Machine-learning estimates, not calculations

compound; functional; remark; result
P63/mmc Ru(0001) on P4/mmm PdHg(101); ML-r2SCAN+rVV10; -; work per unit area to separate the interface into two free surfaces 3 J m-2
V(110)/LaRh(010); ML-r2SCAN+rVV10; -; work per unit area to separate the interface into two free surfaces 2.8 J m-2
Fd-3m LaRh2(110) on P63/mmc Ti(0001); ML-r2SCAN+rVV10; -; work per unit area to separate the interface into two free surfaces 4.5 J m-2
CuAl(11-2)/WSi2(101); ML-r2SCAN+rVV10; -; work per unit area to separate the interface into two free surfaces 2.9 J m-2
Pnma Sb2Se3(100) on Fm-3m LiF(100); ML-r2SCAN+rVV10; -; work per unit area to separate the interface into two free surfaces 0.2 J m-2
B-ended MgB2(0001) (aluminium diboride structure)/Ca(001) interface; ML-r2SCAN+rVV10; this method has passed no lab check, and failed one on pairs that react; reversible work per unit area to separate the interface into two free surfaces 3.4 J m-2
WB2(0001)/YCu5(10-10); ML-r2SCAN+rVV10; -; work per unit area to separate the interface into two free surfaces 3.6 J m-2
LiGa(100)/NbAs(101); ML-r2SCAN+rVV10; -; work per unit area to separate the interface into two free surfaces 1.9 J m-2
TiN(100)/Bi2Te2Se(0001); ML-r2SCAN+rVV10; this method failed a lab check: work of separation; work per unit area to separate the interface into two free surfaces 0.6 J m-2
ZrNi3(10-10)/Ga(111); ML-r2SCAN+rVV10; -; work per unit area to separate the interface into two free surfaces 3.2 J m-2
SmRh(111)/Cu6Sn5(110); ML-r2SCAN+rVV10; -; work per unit area to separate the interface into two free surfaces 2.9 J m-2
ZrSi2(010)/V3Si(100); ML-r2SCAN+rVV10; -; work per unit area to separate the interface into two free surfaces 4.3 J m-2
Nb5Si3(101)/monoclinic MoO2(010); ML-r2SCAN+rVV10; -; work per unit area to separate the interface into two free surfaces 2.8 J m-2
YTaO4(001)/LiO(11-20); ML-r2SCAN+rVV10; -; work per unit area to separate the interface into two free surfaces 1.5 J m-2
HgIn(01-12)/TaO2(110); ML-r2SCAN+rVV10; -; work per unit area to separate the interface into two free surfaces 1.1 J m-2
Cmc21 Cs2Se3(110) on R-3m KLaTe2(0001); ML-r2SCAN+rVV10; -; work per unit area to separate the interface into two free surfaces 0.4 J m-2
NaInSe2(01-12)/KI(110); ML-r2SCAN+rVV10; -; work per unit area to separate the interface into two free surfaces 0.4 J m-2
hexagonal GaN(11-20)/Ag2SO4(001); ML-r2SCAN+rVV10; -; work per unit area to separate the interface into two free surfaces 1 J m-2
Ta3B2(100)/BiO2(111); ML-r2SCAN+rVV10; this method failed a lab check: work of separation; work per unit area to separate the interface into two free surfaces 6 J m-2
Mo5Si3(100)/RuSi(100); ML-r2SCAN+rVV10; this method failed a lab check: work of separation; work per unit area to separate the interface into two free surfaces 4.4 J m-2
Ta3N5(110) (pseudobrookite structure)/Pd(001) interface; ML-r2SCAN+rVV10; this method failed its lab check; reversible work per unit area to separate the interface into two free surfaces 2.2 J m-2
Pd(111)/CaCl2(110); ML-r2SCAN+rVV10; this method failed a lab check: work of separation; work per unit area to separate the interface into two free surfaces 0.6 J m-2
In(101)/Pb3O4(110); ML-r2SCAN+rVV10; this method failed a lab check: work of separation; work per unit area to separate the interface into two free surfaces 0.8 J m-2
I4/mmm In(101) on I4/mcm Ta2Si(211); ML-r2SCAN+rVV10; -; work per unit area to separate the interface into two free surfaces 2.4 J m-2
Ru4Si3(001)/Nb3B2(100); ML-r2SCAN+rVV10; -; work per unit area to separate the interface into two free surfaces 4.9 J m-2
R-3 Pd20Te7(11-20) on R-3m Bi2Te3(0001); ML-r2SCAN+rVV10; this method failed a lab check: work of separation; work per unit area to separate the interface into two free surfaces 0.8 J m-2
R3m InSe(0001) on Fm-3m BaTe(100); ML-r2SCAN+rVV10; -; work per unit area to separate the interface into two free surfaces 0.3 J m-2
I4/mmm Ba2SnO4(001) on Cmc21 BaZnF4(010); ML-r2SCAN+rVV10; -; work per unit area to separate the interface into two free surfaces 0.7 J m-2
P42/mnm MgH2(110) on P3121 BaZnO2(01-12); ML-r2SCAN+rVV10; -; work per unit area to separate the interface into two free surfaces 1.5 J m-2
Fd-3m ScNi2(100) on Fm-3m LaSb(100); ML-r2SCAN+rVV10; -; work per unit area to separate the interface into two free surfaces 2.3 J m-2
Dy(10-10)/YAg(110); ML-r2SCAN+rVV10; -; work per unit area to separate the interface into two free surfaces 1.9 J m-2
ZrH2(101)/TiB2(0001); ML-r2SCAN+rVV10; -; work per unit area to separate the interface into two free surfaces 3.7 J m-2